Estimates, from a fitted model

# ML-estimated average volume per atom [Å³ per atom]; ML-estimated thermal conductivity [W/(m K)]; ML-estimated point of fusion [kelvin]; ML-estimated Debye temperature θ_D [K]
HoRu0.1V0.9O3: 11.24, 3.77, 2300, 465
CuSe2I (P21/c): 27.4, 1.58, 680, 169
KVPH4O7: 10.95, 1.39, 830, 410
YPdF7: 13.92, 2.06, 900, 287
Fe3C9Se2O9: 16.94, 3.89, 780, 270
Al2Ge2H4O10Sr: 9.76, 2.58, 1300, 563
Na2Ca2Ru3O10: 11.60, 3.61, 1500, 463
AlH10N2OCl5 (Pbcn): 13.27, 1.08, 430, 276
MgMo (P2/c): 18.08, 27.5, 1500, 341
V2P0.97CS0.03: 11.12, 33.7, 2300, 734
Ca6Li3Mn2V3O19: 11.88, 2.04, 1500, 501
Ba2SrNi2PbF14: 14.15, 1.05, 1100, 293
Rb4Pb8.4In0.6: 38.1, 0.85, 710, 108
Eu2MnS6Si2O: 22.4, 1.40, 1400, 277
LaYb: 39.9, 15.4, 1100, 128
DyTeClO4: 17.08, 3.07, 1400, 284
Ti2SO6: 12.42, 2.88, 1200, 449
Rb2Pd(SnS3)2: 27.7, 0.94, 940, 179
AgTmGeTe4 (Ama2): 29.7, 0.62, 1000, 161
LiEuPb: 27.5, 2.17, 1200, 187
CoTeMo2S9: 22.9, 2.32, 860, 229
AgSn(PSe3)2: 24.7, 1.19, 840, 172
TmCsSO5: 16.69, 1.26, 1400, 280
PtSb3: 25.2, 5.4, 1200, 243